Estimated by a model fitted to DFT

surrogate hybrid DFT (HSE06) run on HfZrO4 [#7], C–F defect pair (C_i–F_O), ordered alloy finished: pairing energy for neutral pair from neutral constituents (> 0 is attractive) = 1.98 eV
surrogate hybrid DFT (HSE06) run on monoclinic ZrO2, W–La defect pair (W_Zr–La_Zr) (remark: shallow levels aren't counted) finished: (−2/−1) double acceptor level above the valence band = 4.96 eV
estimated hybrid DFT (HSE06) run on 4H-SiC, Ge–Ca defect pair (Ge_Si–Ca_Si) finished: pairing energy for (Ca_Si-Ge_Si) (q = +1) from Ca_Si (q = +1) + Ge_Si (q = 0) (> 0 is attractive) = 0 eV
ML-predicted hybrid DFT (HSE06) run on α-Al2O3 [R-3c], vacancy of Al next to interstitial Cu (remark: shallow levels aren't counted) finished: acceptor ionization energy (−1/0) = 1.96 eV
estimated hybrid DFT (HSE06) run on α-quartz SiO2, F–vacancy defect pair (F_i–V_Si) finished: pairing energy for p-type limit, E_F = E_v (> 0 is attractive) = 2.89 eV
ML-estimated hybrid DFT (HSE06) run on monoclinic HfO2, N–N defect pair (N_i–N_i) finished: pairing energy for (N_i-N_i) (q = +4) from N_i (q = +2) + N_i (q = +2) (> 0 is attractive) = -0.1 eV
ML-predicted hybrid DFT (HSE06) run on sinoite (Si2N2O), Li–Cu defect pair (Li_i–Cu_Si) finished: pairing energy for neutral pair from neutral constituents (> 0 is attractive) = 6.1 eV
ML-predicted hybrid DFT (HSE06) run on alpha-GaN, Sn–N defect pair (Sn_Ga–N_Ga) (remark: shallow levels aren't counted) finished: donor ionization energy (0/+1) = 0.93 eV